Rough figures, taken from calculations and perturbed at random

{"formula": "ordered Hf0.5Zr0.5O2", "sg": "Pc, monoclinic", "case": "defect pair of W replacing Hf and C replacing O, chemically ordered alloy", "xc": "approximate hybrid DFT (HSE06)", "remark": "some electrons of C_O–W_Hf(-4) may be the host's own; some electrons of C_O–W_Hf(-5) may be the host's own", "transition level (5-/4-) above Ev [eV]": 5.2}
{"formula": "ferroelectric orthorhombic HfO2", "case": "defect pair of Si replacing Hf and Si replacing Hf", "xc": "approximate hybrid DFT (HSE06)", "donor level (0/+) above Ev [eV]": 1.3}
{"formula": "InGaZnO4", "sg": "P2/m", "case": "Zn on Ga's site next to interstitial H, an ordered alloy", "xc": "approximate hybrid DFT (HSE06)", "donor level (0/+) above Ev [eV]": 0.63}
{"formula": "rhombohedral perovskite AlLaO3", "case": "defect pair of a La vacancy defect and N replacing O", "xc": "approximate hybrid DFT (HSE06)", "transition level (4-/3-) above Ev [eV]": 2.89}
{"formula": "β-Ga2O3", "sg": "C2/m, monoclinic", "case": "defect pair of Ge replacing Ga and Ca replacing Ga", "xc": "approximate hybrid DFT (HSE06)", "donor level (0/+) above Ev [eV]": 0.5}
{"formula": "CuAu-I ordered InGaAs2", "sg": "P-4m2", "case": "Be on Ga's site next to Zn on Ga's site, an ordered alloy", "xc": "approximate hybrid DFT (HSE06)", "remark": "at or just beyond a band edge in HSE06", "transition level (2-/0) above Ev [eV]": -0.02}
{"formula": "tetragonal TiSrO3", "sg": "I4/mcm, tetragonal", "case": "defect pair of a Sr vacancy defect and Mg replacing Ti", "xc": "approximate hybrid DFT (HSE06)", "remark": "sensitive to the host's soft mode; the perfect host can distort, which the reference lacks; the host may rearrange around Mg_Ti–v_Sr(0); Mg_Ti–v_Sr(-4) may not be converged", "transition level (4-/0) above Ev [eV]": 0.62}
{"formula": "hafnon (HfSiO4)", "case": "defect pair of H in an interstitial position and H in an interstitial position", "xc": "approximate hybrid DFT (HSE06)", "transition level (2-/0) above Ev [eV]": 5.14}